Estimated by a model fitted to DFT

Formula & Symmetry & System & Functional & Remark & Result \\
\hline
beta-Si3N4 & P63/m & first-neighbour pair formed by substitutional Mn on the Si site and the Na_i defect & estimated HSE06 & shallow levels aren't counted & transition level above valence band (+2/+1) 0.5 eV \\
ferroelectric orthorhombic HfO2 & - & Mn interstitial directly beside the Mg_Hf substitutional defect & ML-HSE06 & shallow levels aren't counted & location of ε(0/-1) above the valence band edge 3.43 eV \\
3C-SiC & - & Cl_C-Si_i pair & ML-predicted HSE06 & shallow levels aren't counted & transition level above valence band (+3/+2) 0.79 eV \\
rock-salt MgO & - & complex of hafnium on the magnesium site and an extra, interstitial cobalt atom & ML-estimated HSE06 & shallow levels aren't counted & ε(+1/0) above the valence band maximum 5.67 eV \\
wurtzite GaN & - & complex of calcium at a gallium site and a Re_Ga substitution & ML-predicted HSE06 & shallow levels aren't counted & position of the +2/+1 level above the VBM 1.14 eV \\
diamond cubic Si & Fd-3m & N_Si-Pd_Si pair & ML-predicted HSE06 & shallow levels aren't counted & ε(+1/0) − E_V 0.42 eV \\
cubic GaAs & - & Ni on Ga's site next to a vacancy of Ga & ML-HSE06 & shallow levels aren't counted & (-1/-2) level measured from the valence band maximum 0.49 eV \\
zinc-blende InP & F-43m & arsenic replacing an indium atom paired with tellurium on the phosphorus site & ML-estimated HSE06 & shallow levels aren't counted & thermodynamic charge transition level (+3/+2) from the valence band 0.04 eV \\
hexagonal La2O3 & - & nearest-neighbour pair of the Cu interstitial and the Be interstitial & estimated HSE06 & shallow levels aren't counted & thermodynamic +3/+1 level above the valence band 3.78 eV \\
tetragonal SrTiO3 & - & Ta on Ti's site next to a vacancy of Ti & ML-predicted HSE06 & shallow levels aren't counted & +1/-3 ionization level above the VBM 1.22 eV \\
alpha-SnO & - & single O vacancy as a nearest neighbour of the S_O substitutional defect & surrogate HSE06 & shallow levels aren't counted & location of ε(+2/0) above the valence band edge 0.32 eV \\
zinc-blende GaP & F-43m & substitutional Ba on the Ga sublattice next to an extra, interstitial H atom & ML-estimated HSE06 & shallow levels aren't counted & E(+1/0) − E_VBM 0.13 eV \\
monoclinic ZrO2 & - & nearest-neighbor pair of indium replacing a zirconium atom and calcium replacing a zirconium atom & ML-predicted HSE06 & shallow levels aren't counted & transition level for -1/-3 relative to the VBM 1.67 eV \\
germanium & - & Bi_Ge substitution next to interstitial C & surrogate HSE06 & shallow levels aren't counted & ε(+1/0) − E_V 0.41 eV \\
wurtzite ZnO & - & C on O's site next to interstitial Be & estimated HSE06 & shallow levels aren't counted & energy of the +4/+2 transition above the valence band top 0.06 eV \\
alpha-Al2O3 & R-3c & S on O's site next to interstitial Ni & ML-estimated HSE06 & shallow levels aren't counted & location of ε(-1/-2) above the valence band edge 8.07 eV \\